Properties predicted by machine learning for known or invented materials

NiTe₂–monolayer BiOBr interface
functional: ML-r2SCAN+rVV10
energy per unit area to separate the interface into unrelaxed slabs: 0.24 J m⁻²

monolayer GaSe on Au(111)
functional: ML-r2SCAN+rVV10
energy per unit area to separate the interface into unrelaxed slabs: 0.50 J m⁻²

Pb(100)–monolayer MoSi₂N₄ interface
functional: ML-r2SCAN+rVV10
energy per unit area to separate the interface into unrelaxed slabs: 0.28 J m⁻²

Td-WTe₂–monolayer h-BN interface
functional: ML-r2SCAN+rVV10
energy per unit area to separate the interface into unrelaxed slabs: 0.25 J m⁻²

monolayer SnS on W(100)
functional: ML-r2SCAN+rVV10
energy per unit area to separate the interface into unrelaxed slabs: 4.72 J m⁻²

monolayer Bi2Se3 on Zn(10-10)
functional: ML-r2SCAN+rVV10
energy per unit area to separate the interface into unrelaxed slabs: 0.42 J m⁻²

TiN(100)–monolayer HfSe₂ interface
functional: ML-r2SCAN+rVV10
energy per unit area to separate the interface into unrelaxed slabs: 0.90 J m⁻²

PdBi₂–monolayer arsenene interface
functional: ML-r2SCAN+rVV10
energy per unit area to separate the interface into unrelaxed slabs: 0.32 J m⁻²

NiSi₂(110)–monolayer WSi₂N₄ interface
functional: ML-r2SCAN+rVV10
energy per unit area to separate the interface into unrelaxed slabs: 0.34 J m⁻²

In(101)–monolayer MoTe₂ interface
functional: ML-r2SCAN+rVV10
energy per unit area to separate the interface into unrelaxed slabs: 0.45 J m⁻²

monolayer GeS on Al(100)
functional: ML-r2SCAN+rVV10
energy per unit area to separate the interface into unrelaxed slabs: 0.58 J m⁻²

monolayer WSSe (S side down) on Mo(100)
functional: ML-r2SCAN+rVV10
energy per unit area to separate the interface into unrelaxed slabs: 1.97 J m⁻²

Mo(110)–monolayer PdS₂ interface
functional: ML-r2SCAN+rVV10
energy per unit area to separate the interface into unrelaxed slabs: 4.59 J m⁻²

Au(110)–monolayer PdSe₂ interface
functional: ML-r2SCAN+rVV10
energy per unit area to separate the interface into unrelaxed slabs: 1.00 J m⁻²

NiSi₂(111)–monolayer WS₂ interface
functional: ML-r2SCAN+rVV10
energy per unit area to separate the interface into unrelaxed slabs: 0.35 J m⁻²

VSe₂–monolayer h-BN interface
functional: ML-r2SCAN+rVV10
energy per unit area to separate the interface into unrelaxed slabs: 0.28 J m⁻²

Y(0001)–monolayer WSe₂ interface
functional: ML-r2SCAN+rVV10
energy per unit area to separate the interface into unrelaxed slabs: 1.82 J m⁻²

monolayer GaSe on Ag(110)
functional: ML-r2SCAN+rVV10
energy per unit area to separate the interface into unrelaxed slabs: 0.53 J m⁻²

Ta₂Se–monolayer HfSe₂ interface
functional: ML-r2SCAN+rVV10
energy per unit area to separate the interface into unrelaxed slabs: 0.38 J m⁻²

monolayer ZrSe3 on PtTe
functional: ML-r2SCAN+rVV10
energy per unit area to separate the interface into unrelaxed slabs: 0.35 J m⁻²

CuZn(110)–monolayer PdSe₂ interface
functional: ML-r2SCAN+rVV10
energy per unit area to separate the interface into unrelaxed slabs: 1.86 J m⁻²

NiTe₂–monolayer BiOI interface
functional: ML-r2SCAN+rVV10
energy per unit area to separate the interface into unrelaxed slabs: 0.24 J m⁻²

AuAl₂(111)–monolayer GaSe interface
functional: ML-r2SCAN+rVV10
energy per unit area to separate the interface into unrelaxed slabs: 0.35 J m⁻²

ZrSiS–monolayer PdS₂ interface
functional: ML-r2SCAN+rVV10
energy per unit area to separate the interface into unrelaxed slabs: 0.29 J m⁻²